Machine-learning estimates, not calculations

{"formula": "NbIr3 (100)/Nb3Te4 (10-10) interface", "xc": "ML-predicted r2SCAN+rVV10", "W_sep [J/m^2]": 2.61}
{"formula": "Ca (111)/Cs2S3 (110) interface", "xc": "ML-predicted r2SCAN+rVV10", "remark": "this method failed a lab check: work of separation", "W_sep [J/m^2]": 1.22}
{"formula": "Au (111)/LuNiSb (100) interface", "xc": "ML-predicted r2SCAN+rVV10", "remark": "this method failed a lab check: work of separation", "W_sep [J/m^2]": 2.37}
{"formula": "Os (10-10)/Ba2NF (0001) interface", "xc": "ML-predicted r2SCAN+rVV10", "remark": "this method failed a lab check: work of separation", "W_sep [J/m^2]": 1.27}